Approximate values: calculated results with some random noise added.

If approximate r2SCAN meta-GGA is used for a Σ27(552) grain boundary in Mo with a vacancy at the loose site, the resulting GB segregation energy E_seg per defect is about -0.32 eV.
This section concerns the Cu Σ7(123) GB with S interstitials at sites 1 and 2, whose GB segregation energy E_seg per defect in approximate LDA (Quantum ESPRESSO, on a learned potential's structure) is about -0.9 eV.
Property: GB segregation energy E_seg per defect; system: the 2× supercell of a Σ27(115) Cu GB with S_Cu at the large-volume site; approximate r2SCAN meta-GGA value: -0.87 eV.
Density functional theory with approximate r2SCAN (Ansatz, on a learned potential's structure, mesh ang: 32) puts the GB segregation energy E_seg per defect for a (112̄3) grain boundary in ruthenium with carbon occupying interstitial position 2 at -1.48 eV.
Q: What is the approximate r2SCAN (Ansatz, on a learned potential's structure, mesh ang: 32) GB segregation energy E_seg per defect for the Cu Σ11(113) GB (4× supercell) with O substituted at its most open site? A: about -0.3 eV.
System: a Σ3(112) grain boundary in W with H at interstitial site 1 and substitutional P at the loose site, in a 3-fold supercell; functional: approximate r2SCAN (Ansatz, on a learned potential's structure, mesh ang: 24); GB segregation energy E_seg per defect: about -0.3 eV.
When the Σ3 twist (110) copper grain boundary with a single Cu vacancy at the expanded site is treated with approximate r2SCAN (VASP, on a learned potential's structure, cutoff ev: 450, mesh ang: 32), the GB segregation energy E_seg per defect is about 0.0 eV.
Next is a Σ3(111) boundary in tungsten containing an interstitial hydrogen impurity at site 1, where approximate r2SCAN meta-GGA puts the GB segregation energy E_seg per defect at -0.84 eV.
The GB segregation energy E_seg per defect obtained with approximate r2SCAN (Ansatz, grain ang: 14, mesh ang: 32, relaxed ang: 9) for a Σ3(111) twin boundary in cobalt with nitrogen replacing the host atom at the small-volume site in a 4-fold supercell is 0.63 eV.
Q: What is the approximate HSE06 (Ansatz, on a learned potential's structure, mesh ang: 32) GB segregation energy E_seg per defect for the Cu Σ5(100) twist boundary with V_Cu at the loose site? A: about -0.51 eV.
For the GB segregation energy E_seg per defect of the Σ19(331) GB of Co decorated with O in interstice 1, approximate r2SCAN meta-GGA yields about -1.10 eV.
The GB segregation energy E_seg per defect obtained with approximate r2SCAN meta-GGA for the vacancy-containing Σ3(112) Mo grain boundary (large-volume atomic site vacant, 2-fold supercell) is -0.55 eV.
